Estimates, from a fitted model

# ML-estimated hardness [GPa]; ML-estimated Debye temperature [K]; ML-estimated thermal conductivity [W/(m K)]
CuGeMg 5.2 364 60
Rh3ScSi [Pm-3m] 6.7 394 4.3
Fe0.01Cr6.99N3 13.4 652 9
F14Hf2Sr3 2.72 312 1.7
C4Fe4Ge 12.4 545 9
Co2Cu 1.98 413 100
As3LiO9Zn 5.5 423 3.0
InNY3 7.9 368 23